Neural-network predictions (not simulated directly)

We ran ML-r2SCAN with HSE06 band edges on N_O in Hf7SiO16 (No. 216) (remark: further charges may be stable) and found that its transition level above valence band (+1/0) is 1.55 eV. We ran ML-HSEsol on Al2BeP2S (No. 36) and found that its formation energy is -0.82 eV/atom. When the orthorhombic Rh2O3(100)/tetragonal InGaP2(100) [zincblende (110)] heterojunction is calculated with ML-r2SCAN+rVV10 with HSE06 band edges, the valence offset (film less substrate) is -0.51 eV. When Cr4MgBaTe4S4O24 (No. 2) is calculated with ML-r2SCAN+U, the hole mass is 13.7 m_e. We ran ML-r2SCAN+U+rVV10 and HSE06 on molybdenum tetrachloride (MoCl4) (No. 148) and found that its electronic permittivity is 4.30. We ran ML-r2SCAN+rVV10 on a cubic CdO(100)/orthorhombic SiS2(010) stack (remark: this method failed a lab check) and found that its work of separation is 0.33 J/m². We ran ML-DFT-HSE06 on C16H11N5S2 (No. 2) and found that its predicted band gap is 2.63 eV. We ran ML-DFT-r2SCAN on Ag2CuIn4KTe8 (No. 121) (remark: without LO-TO splitting) and found that its highest zone-center phonon is 185 cm-1. We ran ML-DFT-r2SCAN on Cu6PtLi (No. 225) and found that its bulk modulus is 151 GPa. We ran ML-r2SCAN and r2SCAN+rVV10 on TlBr2 (No. 88) and found that its static dielectric constant is 11.8. We ran ML-r2SCAN+U on Ni3Cr2Al2GeO10 (No. 149) (remark: without LO-TO splitting) and found that its highest zone-center phonon is 742 cm-1. When La_Cd in ordered Hg0.5Cd0.5O (No. 166) is calculated with ML-DFT-HSE06 (remark: further charges may be stable), the transition level above valence band (+1/0) is 1.78 eV.